compound & symmetry & case & functional & remark & result \\
\hline
Ga$_{11}$ZnZrHf$_{3}$ & P4mm & - & ML-r2SCAN & - & compression modulus 109 GPa \\
Ir3Si on amorphous HfSiO4 with 7 O/nm² between them & - & - & ML-r2SCAN & a learned potential made the glass & work of separation with slabs frozen at the interface geometry 1.5 J/m² \\
La6YSb5Se3O16 & C2/c & - & ML-r2SCAN & without LO-TO splitting & highest phonon wavenumber at q = 0 (without LO–TO splitting) 682 cm⁻¹ \\
La$_{4}$SbTe$_{5}$IrRuS$_{4}$ & P$\bar{1}$ & - & ML-r2SCAN+rVV10 & - & average electron effective mass 0.7 m_e \\
ZnCuSr$_{2}$O$_{2}$S$_{2}$ & P3m1 & - & ML-r2SCAN & - & bare plasma frequency ω$_{pl}$ 1.7 eV \\
ZnCaO$_{3}$ & I4/mmm & T = 300 K & ML-r2SCAN+rVV10 & - & monoisotopic lattice thermal conductivity 4 W m⁻¹ K⁻¹ \\
Ni$_{6}$Zn$_{3}$Ti$_{2}$SbSe$_{6}$S$_{6}$ & P$\bar{4}$m2 & (102) surface & ML-r2SCAN & - & surface energy 0.6 J/m² \\
NiSb contact on O-terminated diamond(100) & - & - & ML-r2SCAN & - & interface energy -1.0 J/m² \\
Al$_{2}$O$_{3}$/Ca$_{3}$Ti interface & - & - & ML-r2SCAN & a learned potential made the glass; this method failed a lab check & effective gate work function φ$_{m}$,eff 3.3 eV \\
Sc$_{4}$MgCaO$_{8}$ & P1 & - & ML-r2SCAN & - & predicted energy band gap 4.4 eV \\
titanium (Ti) & P6$_{3}$/mmc & dilute P solute & ML-r2SCAN & - & solution energy referenced to the solute's elemental chemical potential -1.8 eV \\
NbV5Ni4O19 & Fdd2 & (110) surface & an ML model of the study of adsorption in HSE06 (starting from r2SCAN's structures) & - & N adsorption energy (HSE06) 2.5 eV \\